Machine-learning estimates, not calculations

formula & theory & remark & interfacial work of separation [J m-2] \\
\hline
orthorhombic FeP$_2$(001)/cubic MgAl$_2$O$_4$(111) stack & ML-estimated r²SCAN+rVV10 & - & 2.52 \\
fcc Al(100)/tetragonal Mo$_2$B(001) stack & ML-estimated r²SCAN+rVV10 & - & 4.37 \\
hexagonal Pd$_2$Si(10-10)/orthorhombic Ba$_2$ZnAs$_2$(010) stack & ML-estimated r²SCAN+rVV10 & this method failed a lab check: work of separation & 1.46 \\
hexagonal MoN(10-11)/cubic Fe(100) stack & ML-estimated r²SCAN+rVV10 & - & 3.81 \\
Ni(111)/C49-structured TiSi$_2$(010) interface & ML-estimated r²SCAN+rVV10 & this method has passed no lab check, and failed one on pairs that react & 4.3 \\
In(101)/MoO$_3$(100) interface & ML-estimated r²SCAN+rVV10 & this method failed a lab check: a work of adhesion's change between two substrates & 0.78 \\
tetragonal NbPd$_3$(112)/TaN(11-20) [P-6m2] stack & ML-estimated r²SCAN+rVV10 & - & 4.26 \\
hexagonal LiPd(0001)/hexagonal Hf$_5$Ge$_3$(10-10) stack & ML-estimated r²SCAN+rVV10 & - & 3.99 \\
tetragonal CoPt(001)/WC-type ZrTe(11-20) stack & ML-estimated r²SCAN+rVV10 & - & 2.91 \\
β′-TaRu(101)/trigonal Co$_2$AlSi$_2$(01-11) stack & ML-estimated r²SCAN+rVV10 & - & 3.83 \\
cubic ZrC(100)/monoclinic TaSb$_2$(10-1) stack & ML-estimated r²SCAN+rVV10 & - & 1.24 \\
P6/mmm LaGa2(10-11) on Cc Cu2GeS3(010) & ML-estimated r²SCAN+rVV10 & this method failed a lab check: work of separation & 1.53 \\
hexagonal Dy(0001)/NaTl-type LiGa(111) stack & ML-estimated r²SCAN+rVV10 & - & 1.66 \\
La(111)/BaF$_2$(111) interface & ML-estimated r²SCAN+rVV10 & this method failed a lab check: a work of adhesion's change between two substrates & 0.7 \\
cubic CsAu(110)/hexagonal SrAs(10-10) stack & ML-estimated r²SCAN+rVV10 & - & 0.71 \\
cubic ZrRh$_3$(100)/tetragonal RbN$_3$(001) stack & ML-estimated r²SCAN+rVV10 & this method failed a lab check: work of separation & 1.17 \\
hexagonal Co(0001)/cubic ScPt$_3$(111) stack & ML-estimated r²SCAN+rVV10 & - & 3.79 \\
pyrochlore Ca$_2$Ta$_2$O$_7$(100)/cubic C(110) stack & ML-estimated r²SCAN+rVV10 & - & 1.27 \\
P63/mmc TaS2(0001) on R-3m KDyS2(0001) & ML-estimated r²SCAN+rVV10 & this method failed a lab check: work of separation & 0.42 \\
Im-3m Ta(100) on Pm-3m LaCd(110) & ML-estimated r²SCAN+rVV10 & - & 2.75 \\
Pb(001)/NbN(110) interface & ML-estimated r²SCAN+rVV10 & this method has passed no lab check, and failed one on pairs that react & 1.59 \\
Ir(111) on Ni2Si(100) (Co2Si structure) & ML-estimated r²SCAN+rVV10 & this method has passed no lab check, and failed one on pairs that react & 4.24 \\
Pnnm FeP2(010) on I4/mcm Ba3SiO5(110) & ML-estimated r²SCAN+rVV10 & - & 1.25 \\
Pnma Sr3SiO(100) on R-3 BaSnF6(01-12) & ML-estimated r²SCAN+rVV10 & - & 1.67 \\
hexagonal Ho(0001)/C15 NdMg$_2$(111) stack & ML-estimated r²SCAN+rVV10 & - & 2.41 \\
I4/mcm CuAl2(101) on I41/amd YSi2(001) & ML-estimated r²SCAN+rVV10 & - & 2.36 \\
Cmcm TiSi2(001) on Pna21 BeSiN2(010) & ML-estimated r²SCAN+rVV10 & this method failed a lab check: work of separation & 1.81 \\
Sr(001) on MgTiO3(10−14) (ilmenite structure) & ML-estimated r²SCAN+rVV10 & this method failed a lab check: a work of adhesion's change between two substrates & 0.99 \\
CuPd(110)/Ta$_3$N$_5$(011) interface & ML-estimated r²SCAN+rVV10 & this method failed its lab check & 1.76 \\
tetragonal Hf$_5$Te$_4$(110)/δ-Ni$_2$Si(001) stack & ML-estimated r²SCAN+rVV10 & - & 2.15 \\
Pm-3m ScAl3(100) on R32 Ni3Se2(01-12) & ML-estimated r²SCAN+rVV10 & - & 1.93 \\
tetragonal Ta$_2$B(101)/cubic TaIr$_3$(100) stack & ML-estimated r²SCAN+rVV10 & - & 5.65 \\